Properties predicted by machine learning for known or invented materials (not first-principles results).

amorphous Ta90Bi10 oxynitride with 45% N; ML-r²SCAN+rVV10 (remark: a learned potential made the glass); gravimetric density: 8.9 g/cm3
Sb48Te52 glass; ML-r²SCAN+rVV10 (remark: a learned potential made the glass); gravimetric density: 5.9 g/cm3
Al0.5Si0.5O0.875N0.583 glass; ML-r²SCAN+rVV10 (remark: a learned potential made the glass); gravimetric density: 2.9 g/cm3
In16Sb34Se50 glass; ML-r²SCAN+rVV10 (remark: a learned potential made the glass); gravimetric density: 5.6 g/cm3
amorphous In27Sb15S58; ML-r²SCAN+rVV10 (remark: a learned potential made the glass); gravimetric density: 4.5 g/cm3
(SiO2)0.35(GeO2)0.33(TiO2)0.32 glass; ML-r²SCAN+rVV10 (remark: a learned potential made the glass); gravimetric density: 3.1 g/cm3
amorphous Co37Nb53Hf10; ML-r2SCAN meta-GGA (remark: a learned potential made the glass); gravimetric density: 9.4 g/cm3
Ti60Al28B12 glass; ML-r2SCAN meta-GGA (remark: a learned potential made the glass); gravimetric density: 4.0 g/cm3
(Ta2O5)0.325(Bi2O3)0.256(TiO2)0.291(Nb2O5)0.128 glass; ML-r²SCAN+rVV10 (remark: a learned potential made the glass); gravimetric density: 7.0 g/cm3
Fe93Ni7 glass; ML-r2SCAN meta-GGA (remark: a learned potential made the glass); gravimetric density: 7.7 g/cm3
Nb65Ge3Sb32 glass; ML-r²SCAN+rVV10 (remark: a learned potential made the glass); gravimetric density: 7.9 g/cm3
(ZrO2)0.77(Al2O3)0.149(CaO)0.08 glass; ML-r²SCAN+rVV10 (remark: a learned potential made the glass); gravimetric density: 4.8 g/cm3
amorphous Ge32As22S23Se23; ML-r²SCAN+rVV10 (remark: a learned potential made the glass); gravimetric density: 4.1 g/cm3
amorphous Si74Zr26 oxynitride with 33% N; ML-r²SCAN+rVV10 (remark: a learned potential made the glass); gravimetric density: 3.4 g/cm3
(Al2O3)0.481(Y2O3)0.442(GeO2)0.077 glass; ML-r²SCAN+rVV10 (remark: a learned potential made the glass); gravimetric density: 4.3 g/cm3
Ge14Sb30Se56 glass; ML-r²SCAN+rVV10 (remark: a learned potential made the glass); gravimetric density: 5.0 g/cm3